orthorhombic Mg2SbN3 (space group Cmc21), Li_Mg center
functional: ML-r2SCAN with HSE06 band edges
remark: further charges may be stable
acceptor ionization energy (0/-): 1.06 eV

CdCo on amorphous HfO2, with 2 O/nm² at the interface
functional: ML-r2SCAN meta-GGA
remark: a learned potential made the glass; this method failed a lab check
effective work function of the metal on the dielectric: 4.33 eV

In0.25Ga0.75As/ZnS0.375Te0.625, (001) orientation, at the in-plane lattice constant of InAs0.5P0.5
functional: ML-HSE06 with spin–orbit coupling
remark: this method failed a lab check
band offset VBM(In0.25Ga0.75As) − VBM(ZnS0.375Te0.625): 0.39 eV

monoclinic Sc6Nb3As2PdS12 (space group C2/m)
functional: ML-r2SCAN meta-GGA
shear modulus: 36.7 GPa

a-Mn–As–Te–Se (3 at.% Mn, 17 at.% As, 47 at.% Te and 33 at.% Se)
functional: ML-r2SCAN+D3
remark: a learned potential made the glass
energy of formation (E_form): 0.04 eV/atom

Mn4SiO4(WO3)Cl2 (space group P21/m)
functional: ML-r2SCAN+U+rVV10 and HSE06
static dielectric constant κ: 10.2

monoclinic (NH4)5KTa6Cl20 (space group Cm), (001) face
functional: ML-r2SCAN meta-GGA
IP: 4.11 eV

tetragonal Tb15Mg4Ga2Co3Bi7 (space group P4mm)
functional: ML-r2SCAN+rVV10
K0: 63 GPa

rhombohedral Cs2Ba3Au18 (space group R-3m)
functional: ML-r2SCAN+rVV10
K0: 49.2 GPa

BaB2S4 (space group Pnma), S vacancy
functional: ML-DD-RSH-CAM
remark: further charges may be stable
acceptor ionization energy (0/-): 3.70 eV

P42/mnm MoO2(100) on P63/mmc Hf(10-10)
functional: ML-r2SCAN+rVV10
remark: this method failed a lab check
W_sep: 4.41 J/m²

orthorhombic Be3AlFe4Pt4 (space group Cmcm)
functional: ML-r2SCAN meta-GGA
unscreened plasma frequency ωp from the r²SCAN functional: 4.38 eV

Ta2Si(112) (CuAl2 structure) with an Ag(111) overlayer
functional: ML-r2SCAN+rVV10
remark: this method failed a lab check
W_sep: 2.58 J/m²

orthorhombic Li12La6As7N15 (space group C2221), (110) face, from the bulk band edges
functional: ML-r2SCAN meta-GGA
IP: 3.21 eV

hexagonal NdGa2(0001)/trigonal PtS2(0001) interface
functional: ML-r2SCAN+rVV10 with HSE06 band edges
remark: this method failed a lab check; 4f levels left out
electron barrier height: 0.60 eV

rhombohedral InSbTe3 (space group R3m)
functional: ML-r2SCAN and r2SCAN+rVV10
static dielectric constant κ: 79

a-SiMgAlOx (Si:Mg:Al = 58:28:14)
functional: an ML model of a learned potential
dens.: 2.47 g/cc

AgAlTe2 (space group Pmc21)
functional: ML-r2SCAN meta-GGA
high-frequency dielectric constant: 7.66

orthorhombic Cu3Re2P16 (space group Pbca)
functional: ML-r2SCAN meta-GGA
remark: without LO-TO splitting
ω_max(Γ): 498 cm⁻¹

RbAl3Ge2O9 (space group P63/mmc)
functional: ML-r2SCAN meta-GGA
hole eff. mass: 3.14 m0

triclinic Mg2Sc2O5 (space group P-1)
functional: ML-r2SCAN meta-GGA
hole eff. mass: 2.57 m0

monoclinic cobalt diarsenide (space group P21/c), Si_As center
functional: ML-r2SCAN with HSE06 band edges
remark: further charges may be stable
acceptor ionization energy (0/-): 0.00 eV

amorphous Ti84W16 oxide
functional: ML-r2SCAN with HSE06's shift
remark: a learned potential made the glass; this method failed a lab check
estimated band gap energy by the Tauc method: 3.95 eV

rhombohedral Fe6GeO8 (space group R-3)
functional: ML-HSE06 hybrid DFT
high-frequency dielectric constant: 4.71

amorphous As28Ge18Se46Te8
functional: ML-HSE06 hybrid DFT
remark: a learned potential made the glass
estimated energy gap excluding band tails: 1.97 eV

Nb(110) on CdF2(111) (fluorite structure)
functional: ML-r2SCAN+rVV10 with HSE06 band edges
electron barrier height: 0.17 eV

CoSi2(111)/HfSe2 monolayer junction
functional: ML-r2SCAN+rVV10
work per unit area to rigidly separate the interface: 0.53 J/m²

a-InSiSnOx (In:Si:Sn = 37:33:30)
functional: ML-r2SCAN+rVV10
remark: a learned potential made the glass
modulus of elasticity in tension: 96 GPa

triclinic In2VO3 (space group P1)
functional: ML-r2SCAN+U
ΔEf: -1.79 eV/atom

amorphous SiO2/HfO2 stack with an oxide layer whose cations are 50% tungsten and 50% gadolinium
functional: ML-r2SCAN meta-GGA
remark: a learned potential made the glass; this method failed a lab check; the HfO2 is largely crystalline
change in threshold voltage: -0.246 V

MoC(10−10) (tungsten carbide structure) with a Fe(110) overlayer
functional: ML-r2SCAN+rVV10
remark: this method failed a lab check
W_sep: 5.27 J/m²

cubic BaSrHfSnO6 (space group F-43m), (111) face
functional: ML-r2SCAN meta-GGA
surface energy: 1.75 J/m²